Neither calculated nor measured, every value below is a machine-learned model's estimate of what the named method would find. Some random noise has been added.

The surrogate r2SCAN+rVV10 prediction for the relaxed work of separation (cost per unit area of detaching the film, with the impurity on the more favourable face) of Sb(0001) on CoSi2(110) with F impurities at 2.5e14 cm⁻² between them (remark: this method has passed no lab check, and failed one on pairs that react) is about 1.06 J/m².
Q: What is the surrogate r2SCAN+rVV10 relaxed adhesion energy (work per area to split the interface, minimized over which surface keeps the impurity) for the Rh(111)/Si-terminated La2SiO5(010) junction incorporating 1.1e15 atoms/cm² of B (remark: this method failed a lab check: a work of adhesion's change between two substrates)? A: 1.25 J/m².
Surrogate r2SCAN+rVV10 work of separation after relaxation for Bi(0001) on baddeleyite-structured ZrO2(001) with 12.1 Cl atoms per square nanometre where the two meet (remark: this method failed a lab check: a work of adhesion's change between two substrates): 0.4 J/m².
Within surrogate r2SCAN+rVV10, the work of separation for the Ta(110)/bixbyite-structured In2O3(110) junction incorporating an amount of F equivalent to 0.22 ML (remark: this method failed a lab check: a work of adhesion's change between two substrates) comes to about 2.8 J/m².
Applied to the Pt(111)/corundum-structured Al2O3(0001) junction incorporating N at 1/2 monolayer coverage (remark: not checked against measurements), surrogate r²SCAN gives the relaxed work of adhesion as about 0.19 J/m².
Surrogate r2SCAN+rVV10 | an interface holding an amount of B equivalent to 0.43 ML between Ru(0001) and baddeleyite-structured HfO2(-111) (remark: this method failed a lab check: a work of adhesion's change between two substrates) | work of separation | 2.08 J/m²
What does surrogate r2SCAN+rVV10 give for the interfacial work of separation (both surfaces relaxed, impurity retained by the one that binds it more strongly) of the Ru(0001)-on-MgGa2O4(001) interface carrying H at 1/4 monolayer coverage (remark: this method failed a lab check: a work of adhesion's change between two substrates)? 0.91 J/m².
We report the surrogate r²SCAN interfacial work of separation (both surfaces relaxed, impurity retained by the one that binds it more strongly) for CuAu(101)/WO2(100) with Si at a dose of 9.4e14 cm^-2 between film and substrate (remark: not checked against measurements) as about 1.3 J/m².
For Cr(110) on La2O3(0001) with Cl at an areal density of 12.2 nm^-2 where the two meet (remark: this method failed a lab check: a work of adhesion's change between two substrates), the surrogate r2SCAN+rVV10 relaxed work of separation (cost per unit area of detaching the film, with the impurity on the more favourable face) is 0.8 J/m².
The short answer is that the surrogate r²SCAN relaxed adhesion energy (work per area to split the interface, minimized over which surface keeps the impurity) for Mg(0001) in contact with Sc2O3(110) across an interface containing a sheet density of 2.2e14 Zr atoms per cm² (remark: not checked against measurements) is 1.04 J/m².
In the surrogate r2SCAN+rVV10 description of Nb(110) on Ta2C(01-11) with 12.6 atoms/nm² of O between them (remark: this method has passed no lab check, and failed one on pairs that react), the interfacial work of separation (both surfaces relaxed, impurity retained by the one that binds it more strongly) is 2.68 J/m².
In the surrogate r2SCAN+rVV10 description of the Ti(0001)/Sr-terminated SrHfO3(010) boundary decorated with S at 3.0 atoms per nm² (remark: this method failed a lab check: a work of adhesion's change between two substrates), the relaxed adhesion energy (work per area to split the interface, minimized over which surface keeps the impurity) is 1.5 J/m².
For the work of separation (relaxed separated slabs minus the joined interface, per unit area, with the impurity on its preferred side) for CuPd(110) on PtCoO2(11-20) with 5.2 atoms of Cl per square nanometre where the two meet (remark: this method has passed no lab check, and failed one on pairs that react), the surrogate r2SCAN+rVV10 value is about 1.2 J/m².
Surrogate r²SCAN puts the impurity-modified work of separation for the NiAl(110)/MoC(10-10) interface with C impurities at 1.2e15 cm⁻² (remark: not checked against measurements) at 2.4 J/m².
If you need the separation energy per unit area (after relaxation, impurity kept on the side that minimizes the energy) for Ag(111)/VN(001) with Cl at an areal density of 3.6 nm^-2 between film and substrate (remark: not checked against measurements), surrogate r²SCAN gives 0.5 J/m².
Our surrogate r²SCAN estimate of the work of separation after relaxation for the interface between Ag(001) and WSi2(001) containing 4.3 N atoms per square nanometre (remark: not checked against measurements) is 1.2 J/m².
